All results below come from a machine-learned surrogate that estimates what the named method would give; none is a calculation or measurement. Some random noise has been added.

If estimated HSE06 is used for a cluster of one Se and one Be substituted next to a vacancy in germanium, the resulting total binding energy (fully separated minus clustered, neutral charge states throughout) is 3.2 eV.
For a system consisting of a vacancy with two In and one Be on neighbouring lattice sites in Ge, the estimated HSE06 vacancy-dopant cluster binding energy (amount by which the neutral cluster lies below all its isolated neutral parts) is 2.7 eV.
For the S interstitial and Li at an interstitial site in adjacent positions in the SiGe, ordered as zinc blende (the real alloy is random) lattice, the pair dissociation energy (energy needed to split the neutral pair into isolated neutral defects) at the estimated HSE06 level of theory is 1.05 eV.
In the estimated HSE06 description of the defect in germanium made by adding an interstitial O atom to the vacancy-centred C2V cluster, the sequential binding energy (energy with which the preformed neutral cluster holds one further neutral interstitial) is 2.0 eV.
With estimated HSE06, the defect-pair binding energy (all species neutral, positive for attraction) for a complex of Hf on the Si sublattice and Cu at an interstitial site at nearest-neighbour separation in SiGe is 1.9 eV.
For the cumulative binding energy for a monovacancy with one Sb and two C substituted in its first shell in silicon (remark: all defects neutral), the estimated HSE06 value is about 2.66 eV.
According to estimated HSE06, the incremental interstitial binding energy for an interstitial Pd atom attached to a cluster of four Zn substituted next to a vacancy in silicon (remark: all defects neutral) equals 2.1 eV.
In estimated HSE06, the neutral binding energy (referenced to the two isolated neutral defects, positive if pairing is favoured) associated with substitutional Mo and a substitutional Cr atom side by side in Si is about 1.61 eV.
